Surrogate-model predictions

The Se-on-As substitution and Cd substituting for Ga on neighbouring sites in zinc-blende GaAs was studied in ML-predicted HSE06, where its binding energy (Fermi level at the conduction band's bottom) equals 0.56 eV. Within ML-predicted HSE06, O on C's site next to Pd on C's site in 4H-SiC is found to have a E_B (neutral) of 2.43 eV.